{"formula": "amorphous Ge58S6Si10Te26", "xc": "ML-r2SCAN+rVV10", "remark": "a learned potential made the glass", "energy of formation ΔE_f [eV atom⁻¹]": 0.08}
{"formula": "amorphous Y42Nb37Zr21 oxide", "xc": "ML-r2SCAN+rVV10", "remark": "a learned potential made the glass", "energy of formation ΔE_f [eV atom⁻¹]": -3.46}
{"formula": "amorphous ZrNbTiOxNy (Zr:Nb:Ti = 50:28:22, O:N = 84:16)", "xc": "ML-r2SCAN+rVV10", "remark": "a learned potential made the glass", "energy of formation ΔE_f [eV atom⁻¹]": -3.06}
{"formula": "amorphous Se78Pb22 oxide", "xc": "ML-r2SCAN+rVV10", "remark": "a learned potential made the glass", "energy of formation ΔE_f [eV atom⁻¹]": -1.14}
{"formula": "amorphous Zr77Ti16In7 oxide", "xc": "ML-r2SCAN+rVV10", "remark": "a learned potential made the glass", "energy of formation ΔE_f [eV atom⁻¹]": -3.52}
{"formula": "amorphous Cu96W4 oxide", "xc": "ML-r2SCAN+rVV10", "remark": "a learned potential made the glass", "energy of formation ΔE_f [eV atom⁻¹]": -1.12}
{"formula": "amorphous Si79Fe21 at 2.443 g/cm³", "xc": "ML-r2SCAN+rVV10", "remark": "a learned potential made the glass", "energy of formation ΔE_f [eV atom⁻¹]": 0.15}
{"formula": "amorphous As29Sb5Se48Si18", "xc": "ML-r2SCAN+rVV10", "remark": "a learned potential made the glass", "energy of formation ΔE_f [eV atom⁻¹]": -0.19}
{"formula": "amorphous Ba0.52Hf0.48O1.48", "xc": "ML-r2SCAN+rVV10", "remark": "a learned potential made the glass", "energy of formation ΔE_f [eV atom⁻¹]": -3.46}
{"formula": "amorphous Ca17Se76Te7", "xc": "ML-r2SCAN+rVV10", "remark": "a learned potential made the glass", "energy of formation ΔE_f [eV atom⁻¹]": -0.34}
{"formula": "amorphous Nb0.58Zr0.2La0.13Ti0.09O2.225", "xc": "ML-r2SCAN+rVV10", "remark": "a learned potential made the glass", "energy of formation ΔE_f [eV atom⁻¹]": -3.18}
{"formula": "amorphous B13Co14Fe66Si7", "xc": "ML-r2SCAN meta-GGA", "remark": "a learned potential made the glass", "energy of formation ΔE_f [eV atom⁻¹]": 0.00}
{"formula": "amorphous SiCaOxNy (Si:Ca = 57:43, O:N = 40:60)", "xc": "ML-r2SCAN+rVV10", "remark": "a learned potential made the glass", "energy of formation ΔE_f [eV atom⁻¹]": -2.04}
{"formula": "amorphous Hf0.52Zr0.23La0.14Al0.11O1.875", "xc": "ML-r2SCAN+rVV10", "remark": "a learned potential made the glass", "energy of formation ΔE_f [eV atom⁻¹]": -3.69}
{"formula": "amorphous Ge27Te42Se31", "xc": "ML-r2SCAN+rVV10", "remark": "a learned potential made the glass", "energy of formation ΔE_f [eV atom⁻¹]": -0.05}
{"formula": "a-Ga2O3-In2O3-SnO2-ZnO (molar ratio 32:28:20.8:19.2)", "xc": "ML-r2SCAN+rVV10", "remark": "a learned potential made the glass", "energy of formation ΔE_f [eV atom⁻¹]": -1.84}
{"formula": "amorphous Hf73Ti18Au9 oxide", "xc": "ML-r2SCAN+rVV10", "remark": "a learned potential made the glass", "energy of formation ΔE_f [eV atom⁻¹]": -3.49}
{"formula": "amorphous SiSrHfOxNy (Si:Sr:Hf = 61:28:11, O:N = 36:64)", "xc": "ML-r2SCAN+rVV10", "remark": "a learned potential made the glass", "energy of formation ΔE_f [eV atom⁻¹]": -1.94}
{"formula": "amorphous Fe71P16Zn13 oxide", "xc": "ML-r2SCAN+rVV10", "remark": "a learned potential made the glass", "energy of formation ΔE_f [eV atom⁻¹]": -2.14}
{"formula": "a-HfO2-Al2O3-MgO-Nb2O5 (molar ratio 64:12.8:19.8:3.5)", "xc": "ML-r2SCAN+rVV10", "remark": "a learned potential made the glass", "energy of formation ΔE_f [eV atom⁻¹]": -3.47}
{"formula": "amorphous Ge21Te36S43", "xc": "ML-r2SCAN+rVV10", "remark": "a learned potential made the glass", "energy of formation ΔE_f [eV atom⁻¹]": -0.12}
{"formula": "amorphous YOxNy (O:N = 73:27)", "xc": "ML-r2SCAN+rVV10", "remark": "a learned potential made the glass", "energy of formation ΔE_f [eV atom⁻¹]": -3.13}
{"formula": "amorphous AlSiOxNy (Al:Si = 59:41, O:N = 66:34)", "xc": "ML-r2SCAN+rVV10", "remark": "a learned potential made the glass", "energy of formation ΔE_f [eV atom⁻¹]": -2.40}
{"formula": "amorphous Ir13N36Zr51", "xc": "ML-r2SCAN meta-GGA", "remark": "a learned potential made the glass", "energy of formation ΔE_f [eV atom⁻¹]": -1.28}